Neural-network predictions for real and hypothetical materials

Within ML-hybrid DFT (HSE06), Si0.9Sc0.1O1.95 glass (remark: a learned potential made the glass) is found to have a predicted bandgap energy with band tails included of 6.09 eV. Within ML-DFT (r2SCAN), Si0.68Y0.32O1.84 glass (remark: a learned potential made the glass) is found to have a predicted bandgap energy with band tails included of 4.73 eV. Within ML-DFT (r2SCAN), Si0.85Sr0.08Ta0.07O1.96 glass (remark: a learned potential made the glass) is found to have a predicted bandgap energy with band tails included of 4.13 eV. Ge0.2Se0.22S0.58 glass was studied in ML-r²SCAN+D3 (remark: a learned potential made the glass), where its predicted bandgap without tail states equals 2.20 eV. Within ML-DFT (r2SCAN), amorphous Se85Mg15 oxynitride with 9% N (remark: a learned potential made the glass) is found to have a predicted bandgap energy with band tails included of 2.80 eV. Y0.53Si0.28Al0.19O1.64 glass was studied in ML-hybrid DFT (HSE06) (remark: a learned potential made the glass), where its predicted bandgap energy with band tails included equals 5.48 eV. Ga0.32Sb0.1S0.58 glass was studied in ML-hybrid DFT (HSE06) (remark: a learned potential made the glass), where its predicted bandgap without tail states equals 2.67 eV. Within ML-hybrid DFT (HSE06), Si0.5Y0.47Al0.03O1.75 glass (remark: a learned potential made the glass) is found to have a predicted bandgap energy with band tails included of 5.70 eV.